Estimates from a network trained on simulations

According to ML-r2SCAN+rVV10, rhombohedral ScCl3(0001)/rhombohedral Ga2O3(01-12), lattice match 3 (remark: this method failed a lab check) has a separation work of 0.30 J/m^2.
According to ML-r2SCAN+rVV10, C49 ZrSi2(010)/Cu3Au-type PaIr3(111) (remark: this method failed a lab check) has a separation work of 4.67 J/m^2.
At the ML-r2SCAN+rVV10 level, I-42m Zr3GeO8(001) on P-43m Cu3TaS4(110) (remark: this method failed a lab check) shows a separation work of 0.73 J/m^2.
At the ML-r2SCAN+rVV10 level, tetragonal Nb5Si3(110)/orthorhombic Ta3N5(001) (remark: this method failed a lab check) shows a separation work of 3.46 J/m^2.
According to ML-r2SCAN+rVV10, cubic ZnS(110)/rhombohedral InSe(0001) (remark: this method failed a lab check) has a separation work of 0.23 J/m^2.
According to ML-r2SCAN+rVV10, α-Ga(001)/hexagonal MoTe2(0001) (remark: this method failed a lab check) has a separation work of 0.44 J/m^2.
According to ML-r2SCAN+rVV10, orthorhombic Sr3GeO(100)/kesterite Cu2ZnSnS4(001) (remark: this method failed a lab check) has a separation work of 2.14 J/m^2.
According to ML-r2SCAN+rVV10, cubic Cu3TaS4(110)/orthorhombic MoO3(100) (remark: this method failed a lab check) has a separation work of 0.50 J/m^2.
According to ML-r2SCAN+rVV10, cubic ZnS(110)/cubic CaO(100) (remark: this method failed a lab check) has a separation work of 0.53 J/m^2.
According to ML-r2SCAN+rVV10, Fm-3m CaS(100) on Ibam SiSe2(010) (remark: this method failed a lab check) has a separation work of 0.25 J/m^2.
According to ML-r2SCAN+rVV10, trigonal SiO2(01-11)/rhombohedral NiS(10-11) (remark: this method failed a lab check) has a separation work of 1.03 J/m^2.
At the ML-r2SCAN+rVV10 level, orthorhombic ScAlN2(010) [wurtzite (10-10)]/orthorhombic KCuO2(110) (remark: this method failed a lab check) shows a separation work of 1.38 J/m^2.
According to ML-r2SCAN+rVV10, tetragonal Nb5Se4(110)/cubic Si(100) (remark: this method failed a lab check) has a separation work of 1.30 J/m^2.
According to ML-r2SCAN+rVV10, monoclinic BiVO4(11-1)/cubic HfN(100) (remark: this method failed a lab check) has a separation work of 2.10 J/m^2.
At the ML-r2SCAN+rVV10 level, cubic Li3Sb(110)/rock-salt LiH(100) (remark: this method failed a lab check) shows a separation work of 0.45 J/m^2.
According to ML-r2SCAN+rVV10, rhombohedral NiCl2(0001)/rhombohedral NiS(10-11), lattice match 3 (remark: this method failed a lab check) has a separation work of 0.28 J/m^2.
According to ML-r2SCAN+rVV10, cubic RhSi(100)/hexagonal Co(0001) (remark: this method failed a lab check) has a separation work of 3.49 J/m^2.
According to ML-r2SCAN+rVV10, cubic Ar(100)/FeGaN2(010) (Pmc2_1) [wurtzite (10-10)] (remark: this method failed a lab check) has a separation work of 0.18 J/m^2.
According to ML-r2SCAN+rVV10, hexagonal CuI(0001)A/rhombohedral CaCN2(01-12) (remark: this method failed a lab check) has a separation work of 0.46 J/m^2.
According to ML-r2SCAN+rVV10, AlB2-type YSi2(10-11)/fcc Cu(111) (remark: this method failed a lab check) has a separation work of 2.47 J/m^2.
At the ML-r2SCAN+rVV10 level, Fd-3m SrPd2(111) on F-43m CdSe(110) (remark: this method failed a lab check) shows a separation work of 1.50 J/m^2.
According to ML-r2SCAN+rVV10, P-3m1 Ho2O2Se(0001) on I41/amd ScVO4(100) (remark: this method failed a lab check) has a separation work of 1.07 J/m^2.
According to ML-r2SCAN+rVV10, rock-salt TbAs(100)/hexagonal K3P(10-10) (remark: this method failed a lab check) has a separation work of 0.45 J/m^2.
According to ML-r2SCAN+rVV10, cubic BAs(110)/hexagonal InN(11-20) (remark: this method failed a lab check) has a separation work of 1.73 J/m^2.